Neural-network predictions for materials that may not exist (not simulated directly)

1. SrAl12 (space group I4/mmm), (112) surface: ML-DFT (r2SCAN) surface energy σ 0.86 J m⁻²